Formula  Symmetry  Case  Method  Remark  Result
amorphous S41Te37Ge22  -  -  ML-r2SCAN+D3  a learned potential made the glass  estimated gap without tail states 1.37 eV
Ni4Ge3Sn  P21/m  point defect V_{Sn} (q = 0), at the Sn-rich extreme  ML-DFT (r2SCAN)  -  formation energy 1.78 eV
InAsSe3  Pnma  point defect Se_{As}, defect formation energy minimized over growth conditions  ML-r2SCAN+rVV10 with HSE06 band edges  further charges may be stable  formation energy with Fermi level in mid gap 0.66 eV
bismuth oxyselenide  I4/mmm  single O ↔ Se site swap, charge: 0  ML-DFT (r2SCAN)  -  energy to exchange two nearby atoms 3.41 eV